Machine-learning estimates, not calculations

Formula; Method; Remark; Work of separation [J/m²]
Nb₃S₄(101̄0)/AuSn(101̄0); surrogate r2SCAN+rVV10; -; 1.39
cubic HfO₂(110)/Cu₂SiS₃(010); surrogate r2SCAN+rVV10; -; 1.94
ZrW₂(110)/CdSnAs₂(110); surrogate r2SCAN+rVV10; this method failed a lab check: work of separation; 3.05
Ir(100)/BaCl₂(100); surrogate r2SCAN+rVV10; this method failed a lab check: work of separation; 0.8
R-3m Bi(0001) on P-3m1 Ho2O2Se(0001); surrogate r2SCAN+rVV10; this method failed a lab check: work of separation; 0.33
TiAlN₂(001) [rock salt (100)]/ZnRh₂O₄(100); surrogate r2SCAN+rVV10; this method failed a lab check: work of separation; 3.9
BaMgF₄(010)/Sr₂NBr(101̄4); surrogate r2SCAN+rVV10; -; 0.73
YZn(111)/Y₅Ge₃(0001); surrogate r2SCAN+rVV10; -; 2.52
R-3m B6As(01-12) on Fm-3m Be2C(111); surrogate r2SCAN+rVV10; -; 2.03
β-Co(100)/YB₆(110); surrogate r2SCAN+rVV10; -; 3.26
β-Co(110)/hexagonal GaN(112̄0); surrogate r2SCAN+rVV10; this method failed a lab check: work of separation; 2.29
ErAs(100)/KSnAs(101̄0); surrogate r2SCAN+rVV10; this method failed a lab check: work of separation; 0.74
TiGa₃(112)/Nb₃Te(110); surrogate r2SCAN+rVV10; -; 4.26
ZrMo₂(110)/ZnGa₂Se₄(100); surrogate r2SCAN+rVV10; this method failed a lab check: work of separation; 2.29
Pm-3m RuAl(100) on C2/c Li3TaO4(001); surrogate r2SCAN+rVV10; this method failed a lab check: work of separation; 2.72
HfSiS(001)/MnTiO₃(101̄4); surrogate r2SCAN+rVV10; this method failed a lab check: work of separation; 0.56
CrB(010)/TaO₂(110); surrogate r2SCAN+rVV10; -; 3.02
Pd(111)/PdGa(110); surrogate r2SCAN+rVV10; -; 3.85
CaF₂(110)/HgCdTe₂(100) [zincblende (110)]; surrogate r2SCAN+rVV10; -; 0.29
P63/mmc Sm(0001) on Fm-3m ScB12(111); surrogate r2SCAN+rVV10; -; 4.47
tetragonal YSi₂(103)/HgCdTe₂(100) [zincblende (110)]; surrogate r2SCAN+rVV10; this method failed a lab check: work of separation; 0.64
TaN-terminated ε-TaN-type TaN(112̄1)–Ca(111) interface; surrogate r2SCAN+rVV10; this method has passed no lab check, and failed one on pairs that react; 2.22
SiO₂(101) [P4₁2₁2]/Ba₃V₂O₈(0001); surrogate r2SCAN+rVV10; -; 1.02
Ar(111)/SrCaSi(001); surrogate r2SCAN+rVV10; -; 0.14